Compound; Space group; Case; Method; Remark; Result
ZrSi/AlN(10-10) interface; -; -; ML-r2SCAN; -; interface energy 2.26 J/m²
melt-quenched amorphous P78Al15C7; -; -; ML-r2SCAN; a learned potential made the glass; formation energy -0.24 eV/atom
Cu1 Pt1 Y1; P-6m2; -; ML-r2SCAN; -; bulk modulus 114 GPa
HgxMg1−xTe (x = 0.375)/In0.125Al0.1875Ga0.6875Sb interface, pseudomorphic on In0.9375Ga0.0625Sb(001); -; -; ML-HSE06+SOC; this method failed a lab check; electron barrier from the first layer into the second -0.30 eV
Ag4 Ca11 Rh2 Zn2; P-1; -; ML-r2SCAN; -; plasma frequency 2.48 eV
K2 Pd1 Se1 Te1; Imm2; -; ML-r²SCAN+rVV10; -; energy of formation -0.98 eV per atom
Ag2 Ba3 In5 Ru1 Sc4; C2/m; -; ML-r2SCAN; -; plasma frequency 2.13 eV
SnS2; P-3m1; P on S's site, in the growth that favours it most; ML-r²SCAN+rVV10 with HSE06 band edges; further charges may be stable; formation energy with Fermi level in mid gap 1.66 eV
melt-quenched amorphous 57.5Ga2O3–36.2GeO2–6.3HfO2 (mol%); -; -; ML-r2SCAN; a learned potential made the glass; static dielectric constant 10.9
C20 Ge2 Sb3; P21; -; ML-HSE06; -; electronic permittivity 7.01
Al2O3 with a crystalline Zr3WN4 metal gate; -; -; ML-r2SCAN; a learned potential made the glass; unrelaxed work of separation 1.18 J/m²
Rb3Sc2USe6; C2/m; -; ML-r²SCAN+rVV10; -; mean electron mass 0.65 electron masses